Estimates for ideal, clean interfaces

Crystal & Method & Remark & W$_{sep}$ [J/m2] \\
\hline
Ir(111) on Sr-ended SrMoO3(001) (cubic perovskite structure) & ML-estimated r2SCAN+rVV10 & this method has passed no lab check, and failed one on pairs that react & 1.7 \\
BaWO$_{4}$(112) [I4$_{1}$/a] on MnTe(0001) [P6$_{3}$/mmc] & ML-estimated r2SCAN+rVV10 & - & 0.6 \\
Fd-3m YIr2(110) on Fd-3m ZrMo2(110) & ML-estimated r2SCAN+rVV10 & - & 6 \\
Ta$_{2}$N(11$\bar{2}$$\bar{1}$) [P$\bar{3}$1m] on CoPt(101) [P4/mmm] & ML-estimated r2SCAN+rVV10 & - & 4.2 \\